# Neural-network predictions for possibly hypothetical materials

With ML-HSE06 + spin-orbit coupling, we obtain for Mg₀.₅₆₂₅Hg₀.₄₃₇₅Te/Hg₀.₃₇₅Cd₀.₆₂₅S₀.₂₅Te₀.₇₅, pseudomorphic on CdTe(001) (remark: this method failed a lab check) a conduction band discontinuity ΔE_c (positive if higher in the second layer) of -0.61 eV.
Calculations on amorphous Hf61Fe21Sc18 oxide with ML-r2SCAN with HSE06's shift (remark: a learned potential made the glass; this method failed a lab check) yield a predicted Tauc optical gap of 4.44 eV.
With ML-r2SCAN, we obtain for the interface between WSi₂ and In₂AsP(110) a γ_int of 1.87 J m⁻².
Calculations on Ge1 O16 Sn5 Sr2 Zn2 (Cm) with ML-r2SCAN yield an optical dielectric constant calculated with r2SCAN of 3.60.
With ML-r2SCAN, we obtain for amorphous Fe93Ge7 (remark: a learned potential made the glass; the modulus is about 15% above a fully relaxed glass's) an elastic modulus of 142 GPa.
Calculations on amorphous Ta₂O₅-HfO₂-TiO₂-SrO (29.1 mol% HfO₂, 26.5 mol% TiO₂ and 11.9 mol% SrO, balance Ta₂O₅) with ML-r2SCAN (remark: a learned potential made the glass) yield a dielectric constant κ (static) of 19.4.
With ML-r2SCAN, we obtain for amorphous Si63Sc33Al4 oxide (remark: a learned potential made the glass) a predicted band gap (tail states included) of 4.31 eV.
Calculations on NdLa7O8Te4 (P21/m) with ML-r2SCAN yield a modulus of elasticity in shear of 33.1 GPa.
Calculations on the interface between NiSi₂ and BAs(110) with ML-r2SCAN yield a γ_int of 1.22 J m⁻².
With ML-HSE06, we obtain for Cr2 Mn1 O6 Ti1 (R3) a high-frequency dielectric constant ε_∞ of 5.39.
With ML-r2SCAN with HSE06 band edges, we obtain for zirconium substituting for lanthanum in La3 O6 Y1 (Ia3̄) (remark: further charges may be stable) a (1+/0) charge transition level above the VBM of 4.26 eV.
Calculations on Ni₃Sc/a-Al₂O₃, with 7 O/nm² at the interface with ML-r2SCAN (remark: a learned potential made the glass) yield a work of separation W_sep without relaxation of 3.11 J m⁻².
Calculations on Al1 Ca3 Ni1 Sn2 (Imm2) with ML-r2SCAN yield a ΔH_f of -0.55 eV atom⁻¹.
Calculations on amorphous B₂O₃-doped TiO₂ (14.3 mol% B₂O₃) with ML-r2SCAN with HSE06's shift (remark: a learned potential made the glass; this method failed a lab check) yield a predicted Tauc optical gap of 4.06 eV.
With ML-HSE06, we obtain for F2 Hg5 I8 Rb4 (P1̄) a high-frequency dielectric constant ε_∞ of 3.96.
With an ML model of a dielectric-dependent hybrid + spin-orbit coupling, we obtain for Ca₀.₅Ba₀.₅HfO₃/KNbO₃, pseudomorphic on LaScO₃(001) (remark: this method failed a lab check) a valence band discontinuity ΔE_v (positive if higher in the first layer) of -0.57 eV.
With ML-r2SCAN+rVV10, we obtain for bilayer NbMoS4 (remark: this method failed a lab check) a reversible work of separation per unit interface area of 0.379 J m⁻².
Calculations on amorphous H₃₈Al₂₅Mg₂₂N₁₅ (ρ = 2.577 g/cm³) with ML-r2SCAN (remark: a learned potential made the glass) yield a dielectric constant κ (static) of 11.4.
With an ML model of the study of adsorption in HSE06+D4 (starting from r2SCAN+rVV10's structures), we obtain for a Cu4 Ni1 Zn5(112) slab (P4/mmm) a HSE06-D4 adsorption energy of CO of -1.47 eV.
Calculations on the interface between VSn₂ and InAs(100) with ML-r2SCAN yield a γ_int of 0.67 J m⁻².
With ML-r2SCAN, we obtain for Ag1 B3 Re2 Ti1 (Cmce) a ΔH_f of -0.45 eV atom⁻¹.
Calculations on AuIn2GaO5 (P-3m1) with ML-r2SCAN, quasi-harmonic to first order yield a mean linear thermal expansion coefficient at 300 K from r2SCAN of 5.9 10⁻⁶/K.
With ML-r2SCAN+rVV10 with HSE06 band edges, we obtain for a LiBr(100)/PbClF(001) stack a valence band discontinuity ΔE_v (positive if higher in the film) of 0.93 eV.
With ML-r2SCAN, we obtain for Ba2 Pr1 Si4 (Immm) a ΔH_f of -0.58 eV atom⁻¹.
With ML-r2SCAN, we obtain for amorphous Se₅₁Ge₃₃P₈S₈ (remark: a learned potential made the glass) a dielectric constant κ (static) of 10.7.
With ML-r2SCAN+rVV10, we obtain for the Ta(110)–NbB(111) interface (remark: this method failed a lab check) an interfacial cleavage energy of 4.97 J m⁻².
Calculations on the (3-2-11) surface of K6NaLi2Al3As6 (P3) (from the bulk band edges) with ML-r2SCAN yield a valence band maximum below the vacuum level of 3.03 eV.
With ML-r2SCAN+rVV10, we obtain for Rb1 Se4 Te1 Tl1 (Cm) an electron effective mass of 0.33 m_e.
With ML-r2SCAN, we obtain for In1 O8 Ti3 (R3̄m) a predicted E_g of 0.00 eV.
Calculations on EuHCl (europium hydride chloride) (P4/nmm) with ML-r2SCAN yield a bulk modulus B of 44.8 GPa.
Calculations on amorphous Si66Zr20Al14 oxide with ML-r2SCAN with HSE06's shift (remark: a learned potential made the glass; this method failed a lab check) yield a predicted Tauc optical gap of 5.88 eV.
With ML-r2SCAN+rVV10 with HSE06 band edges, we obtain for the RuAl(110)–YTaO₄(1̄11) interface an n-type SBH of 1.87 eV.